Approximate values: calculated results with some random noise added.

The approximate HSE06 functional places the segregation energy from bulk In0.25Ga0.75As for the Sb-on-As substitutional defect at the interface of In0.25Ga0.75As on (001)-oriented GaAs (2D concentration of 1.56×10¹⁴ atoms per cm²) at about -0.02 eV.
The predicted E(impurity at interface) − E(impurity in bulk Ge) for substitutional Si on the Ge site at the GaAs/Ge(001) interface (2D concentration of 1.55×10¹⁴ atoms per cm²), using approximate HSE06, is -0.1 eV.
Q: What is the approximate r²SCAN E(impurity at interface) − E(impurity in bulk Ge) for the GaAs/Ge(001) heterojunction with Cl incorporated interstitially at the interface (2D concentration of 1.55×10¹⁴ atoms per cm²) (remark: another sort of site lies lower)? A: about -0.2 eV.
We report the approximate r²SCAN segregation energy from bulk AlN for the Se-on-N substitutional defect at the interface of AlN on (0001)-oriented GaN (2D concentration of 2.85×10¹⁴ atoms per cm²) as about -0.9 eV.
The approximate HSE06 number for the E(impurity at interface) − E(impurity in bulk Ge) of the Ge/Si(110) heterostructure with an interfacial Ge or Si atom replaced by Bi (2D concentration of 1.59×10¹⁴ atoms per cm²) is about 0.02 eV.
System: Na in an interfacial interstitial site of the Ge-on-Si(111) heterostructure (2D concentration of 1.95×10¹⁴ atoms per cm²); functional: approximate HSE06; E(impurity at interface) − E(impurity in bulk Si): about -0.23 eV.
In approximate r²SCAN, the E(impurity at interface) − E(impurity in bulk Si) associated with thallium occupying Ge or Si lattice sites at the interface of Si0.5Ge0.5 on (001)-oriented silicon (2D concentration of 1.69×10¹⁴ atoms per cm²) (remark: the alloy is an ordered stand-in) is -0.27 eV.
The segregation energy from bulk GaN obtained with approximate r²SCAN for In incorporated on Al or Ga sites at the AlN/GaN(0001) heterojunction interface (2D concentration of 0.71×10¹⁴ atoms per cm²) is -0.2 eV.
Note on gallium occupying Ge or Si lattice sites at the interface of Si0.5Ge0.5 on (001)-oriented silicon (2D concentration of 0.84×10¹⁴ atoms per cm²) (remark: the alloy is an ordered stand-in): E(impurity at interface) − E(impurity in bulk Si) with approximate r²SCAN is -0.19 eV.
According to approximate HSE06, the segregation energy from bulk Al0.5Ga0.5As for the P-on-As substitutional defect at the interface of Al0.5Ga0.5As on (001)-oriented GaAs (2D concentration of 1.56×10¹⁴ atoms per cm²) equals about 0.0 eV.
In approximate HSE06, the segregation energy from bulk Al0.25Ga0.75As associated with Be incorporated on Al or Ga sites at the Al0.25Ga0.75As/GaAs(001) heterojunction interface (2D concentration of 1.56×10¹⁴ atoms per cm²) is -0.01 eV.
Modelling beryllium occupying Ge or Si lattice sites at the interface of Si0.5Ge0.5 on (110)-oriented silicon (2D concentration of 1.19×10¹⁴ atoms per cm²) (remark: the alloy is an ordered stand-in) with approximate HSE06, one finds that the E(impurity at interface) − E(impurity in bulk Si) is about -0.63 eV.
Using approximate HSE06, we find that the segregation energy from bulk In0.5Ga0.5As for Ge incorporated on Ga or In sites at the In0.5Ga0.5As/InP(001) heterojunction interface (2D concentration of 1.43×10¹⁴ atoms per cm²) is about 0.0 eV.
Approximate HSE06 predicts the E(impurity at interface) − E(impurity in bulk Si) for Cl in an interfacial interstitial site of the Ge-on-Si(110) heterostructure (2D concentration of 1.59×10¹⁴ atoms per cm²) (remark: another sort of site lies lower) to be -0.1 eV.
